Estimates for ideal, clean interfaces

HfIr3(100) on a Bi(0001) substrate; ML-predicted r2SCAN+rVV10; work per unit area to separate the interface into two free surfaces: 2.7 J m⁻²
LaPb3(110) on a ScAlN2(010) [wurtzite (10-10)] substrate; ML-predicted r2SCAN+rVV10 (remark: this method failed a lab check: work of separation); work per unit area to separate the interface into two free surfaces: 1.6 J m⁻²